Approximate values from a learned model for materials that may not exist:

Calculations on Ba₁₂Ca₅Sn₆Bi₁₀ intermetallic (P2/m) with ML-r²SCAN yield a wavelength of the reflectance dip of 532 nm.
Calculations on Sr₂Sc₂Ge₂S (I4/mmm) with ML-r²SCAN yield a wavelength of the reflectance dip of 455 nm.
With ML-r²SCAN, we obtain for Sc2Mg3Pd4 (P-3m1) a wavelength of the reflectance dip of 447 nm.
Calculations on MgZrNi₂Zn₂ intermetallic (P3̄m1) with ML-r²SCAN yield a wavelength of the reflectance dip of 512 nm.
With ML-r²SCAN, we obtain for Y5Mo2C7 (Cmmm) a wavelength of the reflectance dip of 559 nm.
With ML-r²SCAN, we obtain for Hf₁₀Ge₃Sb₂Pd₁₀ (Fd3̄m) a wavelength of the reflectance dip of 532 nm.
Calculations on Sr2CaCu4Sb3 (P-4m2) with ML-r²SCAN yield a wavelength of the reflectance dip of 516 nm.
Calculations on Mg₃Ti₆Si₃O (Pca2₁) with ML-r²SCAN yield a wavelength of the reflectance dip of 467 nm.
Calculations on Sr₄PtAu intermetallic (P4/mmm) with ML-r²SCAN yield a wavelength of the reflectance dip of 437 nm.
Calculations on cesium europium scandium hydride (CsEuSc₈H₁₇) (Pm3̄m) with ML-r²SCAN yield a wavelength of the reflectance dip of 605 nm.
Calculations on CaNi₂Ga₆ intermetallic (P4/mmm) with ML-r²SCAN yield a wavelength of the reflectance dip of 525 nm.
With ML-r²SCAN, we obtain for barium copper tin oxide (Ba₄Cu₉Sn₂₁O) (C2/m) a wavelength of the reflectance dip of 532 nm.
With ML-r²SCAN, we obtain for HfSc₃Ti₄SbRh₃ (Immm) a wavelength of the reflectance dip of 434 nm.
With ML-r²SCAN, we obtain for BaRuGa2Bi (P4/mmm) a wavelength of the reflectance dip of 477 nm.
With ML-r²SCAN, we obtain for YZrSbGa (F4̄3m) a wavelength of the reflectance dip of 522 nm.
With ML-r²SCAN, we obtain for Lu₂MgBO₆ (R3̄) a wavelength of the reflectance dip of 559 nm.